Estimated by a model fitted to DFT

P63/mmc LiO(11-20) with a P2/c InNbO4(110) overlayer by ML-estimated r2SCAN+rVV10 => ideal work of separation 1.6 J/m2
Im-3m Cr(110) on P-6m2 MoC(11-20) by ML-estimated r2SCAN+rVV10 => ideal work of separation 4.5 J/m2
I41/amd ThSiO4(110) with a P63/mmc Zr2InN(10-10) overlayer by ML-estimated r2SCAN+rVV10 (remark: this method failed a lab check: work of separation) => ideal work of separation 1 J/m2
Fm-3m Th(110) with a C2/m Nb2Se(001) overlayer by ML-estimated r2SCAN+rVV10 => ideal work of separation 1.8 J/m2
I4/mmm TiAl3(112) with a Fm-3m Pt(110) overlayer by ML-estimated r2SCAN+rVV10 => ideal work of separation 4.8 J/m2
Cmcm NiB(110) with an I41/amd YSi2(101) overlayer by ML-estimated r2SCAN+rVV10 => ideal work of separation 2.8 J/m2
P63/mmc SrAgP(10-10) with a P42/mnm RuO2(101) overlayer by ML-estimated r2SCAN+rVV10 (remark: this method failed a lab check: work of separation) => ideal work of separation 0.8 J/m2
P6222 NbGe2(10-10) on Fm-3m Al(110) by ML-estimated r2SCAN+rVV10 => ideal work of separation 3.1 J/m2
P42/mnm Bi2MgO6(101) with a P63/mmc Hf(0001) overlayer by ML-estimated r2SCAN+rVV10 (remark: this method failed a lab check: work of separation) => ideal work of separation 8.8 J/m2
Fm-3m Ir(111) with a Fm-3m LuS(100) overlayer by ML-estimated r2SCAN+rVV10 => ideal work of separation 3.3 J/m2
P63/mmc Ta4AlC3(0001) on Pm-3m CsPbBr3(100) by ML-estimated r2SCAN+rVV10 (remark: this method failed a lab check: work of separation) => ideal work of separation 1.5 J/m2
P-3m1 La2O3(0001) with a Pm-3m ErMg(111) overlayer by ML-estimated r2SCAN+rVV10 (remark: this method failed a lab check: work of separation) => ideal work of separation 1.5 J/m2